Machine-learning estimates, not calculations

formula	symmetry	system	functional	remark	result
fluorite CaF2	-	Mo atom at an interstitial site, q = +1	ML-r2SCAN	-	activation energy for migration 1.95 eV
BeO	P63mc	migration of interstitial Se, wurtzite, charge 0	ML-predicted r2SCAN	-	activation energy for migration 1.49 eV
β-Ga2O3	-	sodium interstitial beside a Mn_Ga substitution	surrogate HSE06	-	E_B (neutral) 2 eV
2H-WSe2	-	Cu on W's site next to Ga on W's site	ML-predicted HSE06	-	pair binding energy at total charge -2 0.32 eV
4H-SiC	-	Co_Si-Si_C complex	ML-predicted HSE06	shallow levels aren't counted	thermodynamic charge transition level (+2/+1) from the valence band 0.55 eV
silicon	-	1NN complex of the Fe_i defect with substitutional P on the Si site	ML-HSE06	-	binding energy of the complex formed via P_Si(+1) + Fe_i(0) → P_Si–Fe_i(+1) -0.01 eV
diamond-cubic Ge	Fd-3m	complex of S at a Ge site and a Cl interstitial	estimated HSE06	-	binding energy (Fermi level at the valence band's top) 0.93 eV
C	Fd-3m	Ge substituting for C next to In at a C site	ML-predicted HSE06	-	pair binding energy (Ge_C(0) + In_C(+1) → Ge_C–In_C(+1)) 0.86 eV
alpha-quartz SiO2	P3221	Be at a Si site paired with Ca on the Si site	surrogate HSE06	-	binding energy of the pair in charge state -1 2.69 eV
monoclinic HfO2	P21/c	Lu on the Hf site paired with a N atom occupying an O site	estimated HSE06	shallow levels aren't counted	E(+5/+4) − E_VBM 0.33 eV
Sc2O3	Ia-3	sulfur migration by the interstitial mechanism, bixbyite, charge -2	ML-HSE06	-	hopping barrier for long-range diffusion 1.89 eV
wurtzite GaN	P63mc	Be_i interstitial next to a Cu_i interstitial	ML-predicted HSE06	-	fixed-charge binding energy for Be_i(+2) + Cu_i(-1) → Be_i–Cu_i(+1) 1.92 eV
Hf0.5Zr0.5O2 in hafnia's polar orthorhombic form, with Hf and Zr in alternate (001) planes	-	K in place of one Zr atom beside a B atom occupying a Zr site	surrogate HSE06	shallow levels aren't counted	transition level above valence band (0/-1) 1.27 eV
baddeleyite (ZrO2)	-	substitutional phosphorus on the zirconium sublattice next to yttrium on the zirconium site	ML-predicted HSE06	-	binding energy for all-neutral constituents 4.43 eV
Pt	Fm-3m	Ga_Pt with a neighbouring V_Pt, fcc	surrogate r2SCAN	-	migration barrier 1.2 eV
zinc-blende GaP	F-43m	nearest-neighbor pair of a hydrogen interstitial and molybdenum at a gallium site	estimated HSE06	shallow levels aren't counted	ε(-1/-2) − E_V 2.17 eV
litharge-type SnO	-	nearest-neighbor pair of an extra, interstitial F atom and an extra, interstitial Cu atom	ML-predicted HSE06	-	binding energy (positive if they attract) (between neutral defects) 1 eV
bixbyite Y2O3	-	Zn on Y's site next to interstitial H	ML-estimated HSE06	-	complex binding energy for total charge -2 -0.03 eV
zinc-blende ZnTe	-	Mo_i, q = 0	ML-estimated r2SCAN	-	migration barrier 0.98 eV
c-BAs	-	Mg_B-Si_As pair	surrogate HSE06	shallow levels aren't counted	position of the 0/-1 level above the VBM 0.21 eV
crystalline InGaZnO4, with Ga and Zn ordered in rows	-	first-neighbour pair formed by W occupying one Ga site and the Ta_Zn substitutional defect	ML-predicted HSE06	-	complex binding energy for total charge +2 -0.14 eV
zinc-blende InP	F-43m	Ni interstitial beside S at a P site	ML-estimated HSE06	-	binding energy of the pair in charge state +1 0.04 eV
CdTe	F-43m	W migration by the vacancy mechanism, zinc-blende, on Cd's site, paired with a vacancy of Cd, charge +2	surrogate HSE06	-	diffusion barrier 2.03 eV
bixbyite In2O3	Ia-3	Te replacing an O atom paired with interstitial H	surrogate HSE06	shallow levels aren't counted	E(+7/+5) − E_VBM 0.31 eV